Crystal  Functional  Remark  Ec − EF at the interface [eV]
R-3m Bi(01-15) on R3m Sb2TeSe2(0001)  ML-r2SCAN+rVV10 with HSE06 band edges  this method failed a lab check  -0.28
P2₁3 CoSi(110)/P-3m1 Ge₂As₂Te₅(0001)  ML-r2SCAN+rVV10 with HSE06 band edges  this method failed a lab check  0.12
Fd-3m YNi₂(110)/R3m GeTe(11-20)  ML-r2SCAN+rVV10 with HSE06 band edges  this method failed a lab check  0.57
P4/nmm Ta₂Se(001)/P-1 In₄Sn₃O₁₂(001)  ML-r2SCAN+rVV10 with HSE06 band edges  this method failed a lab check  -0.39
P6/mmm TaB2(10-11) on P-3m1 HfSe2(0001)  ML-r2SCAN+rVV10 with HSE06 band edges  this method failed a lab check  0.11
Cmcm Y3Ge4(001) on P63mc CdSe(11-20)  ML-r2SCAN+rVV10 with HSE06 band edges  this method failed a lab check  -0.18
Fm-3m Pb(100)/P4₁2₁2 SiO₂(101)  ML-r2SCAN+rVV10 with HSE06 band edges  this method failed a lab check  3.13
R-3m Bi(0001)/R-3m Ba₃V₂O₈(01-15), lattice match 3  ML-r2SCAN+rVV10 with HSE06 band edges  this method failed a lab check  1.60
Fm-3m Al(110)/P-4m2 InGaSb₂(112) [zincblende (110)]  ML-r2SCAN+rVV10 with HSE06 band edges  this method failed a lab check  0.07
Fm-3m LaMg₃(100)/Pna2₁ CdP₂(100)  ML-r2SCAN+rVV10 with HSE06 band edges  this method failed a lab check  0.78
Pm-3m TmAu(110) on P42/mmc PtS(101)  ML-r2SCAN+rVV10 with HSE06 band edges  this method failed a lab check; 4f levels left out  0.61
Pmmn TaNi₃(010)/P-1 In₄Sn₃O₁₂(001)  ML-r2SCAN+rVV10 with HSE06 band edges  this method failed a lab check  -0.49